Machine-learning estimates, not calculations

surrogate r2SCAN+rVV10 gives AgMg (110) deposited on Ta2B (101) (remark: this method has passed no lab check, and failed one on pairs that react) a work of separation of 2.8 J/m².

surrogate r2SCAN+rVV10 gives P4/nmm SrHCl (001) on top of Fm-3m Mg2Sn (110) a work of separation of 0.2 J/m².

surrogate r2SCAN+rVV10 gives P4_2/mnm TiO2 (110) on top of Fm-3m HfO2 (110) a work of separation of 1.5 J/m².

surrogate r2SCAN+rVV10 predicts that I-42m Cu2ZnGeS4(110) on F-43m InP(110) has a work of separation of 0.8 J/m².

surrogate r2SCAN+rVV10 predicts that W (110) deposited on NaTaO3 (001) (remark: this method failed a lab check: a work of adhesion's change between two substrates) has a work of separation of 1.8 J/m².

surrogate r2SCAN+rVV10 predicts that Ce(001) on CoSi(001) (FeSi structure) (remark: this method has passed no lab check, and failed one on pairs that react) has a work of separation of 3.5 J/m².

surrogate r2SCAN+rVV10 predicts that Fm-3m NbC (100) on top of Pm-3m LuMg (110) has a work of separation of 2.7 J/m².

surrogate r2SCAN+rVV10 predicts that Pbam Bi2Al4O9 (100) on top of Pm-3m TlBr (100) has a work of separation of 0.6 J/m².

surrogate r2SCAN+rVV10 gives Pm-3m VIr3(110) on P-6m2 MoP(10-10) a work of separation of 4.1 J/m².

surrogate r2SCAN+rVV10 predicts that Fm-3m Au(110) on I4/mmm Na2HgO2(110) (remark: this method failed a lab check: work of separation) has a work of separation of 0.9 J/m².

surrogate r2SCAN+rVV10 predicts that Pnma PtGe (001) on top of R-3m B13C2 (01-15) has a work of separation of 2.3 J/m².

surrogate r2SCAN+rVV10 predicts that Fm-3m HfC (100) on top of R-3m RbTbSe2 (10-11) (remark: this method failed a lab check: work of separation) has a work of separation of 0.4 J/m².

surrogate r2SCAN+rVV10 predicts that C2/m NbTe2 (10-1) on top of Fm-3m LiCl (100) (remark: this method failed a lab check: work of separation) has a work of separation of 0.2 J/m².

surrogate r2SCAN+rVV10 predicts that P4/mbm Ta3B2 (110) on top of C2/m NbAs2 (10-1) has a work of separation of 4.1 J/m².

surrogate r2SCAN+rVV10 predicts that C2/m CoGe (110) on top of Pm-3m NiAl (110) has a work of separation of 3.3 J/m².

surrogate r2SCAN+rVV10 gives P6_3/m Nb3Te4 (10-10) on top of Fd-3m MgSc2S4 (100) (remark: this method failed a lab check: work of separation) a work of separation of 0.9 J/m².

surrogate r2SCAN+rVV10 gives Fm-3m Ir (100) on top of Fm-3m Ag (110) a work of separation of 3 J/m².

surrogate r2SCAN+rVV10 predicts that I4/mcm TiSb2 (101) on top of Pm-3m TmIn3 (110) has a work of separation of 1.7 J/m².

surrogate r2SCAN+rVV10 gives I-4 Ni3P(110) on R-3m PdCoO2(01-12) a work of separation of 2 J/m².

surrogate r2SCAN+rVV10 gives Pm-3m ScAl3(100) on P-4m2 InGaP2(001) [zincblende (100)] (remark: this method failed a lab check: work of separation) a work of separation of 1.7 J/m².

surrogate r2SCAN+rVV10 predicts that P4_2/mcm AgTaF6 (001) on top of P4_2/mnm Bi2MgO6 (100) has a work of separation of 0.8 J/m².

surrogate r2SCAN+rVV10 gives Au (001) deposited on LaGaO3 (120) (remark: this method failed a lab check: a work of adhesion's change between two substrates) a work of separation of 0.9 J/m².

surrogate r2SCAN+rVV10 predicts that Ba (110) deposited on YB2 (10−11) (remark: this method has passed no lab check, and failed one on pairs that react) has a work of separation of 1.4 J/m².

surrogate r2SCAN+rVV10 gives Pm-3n Nb3Ge (111) on top of Pm-3m YMg (100) a work of separation of 2.8 J/m².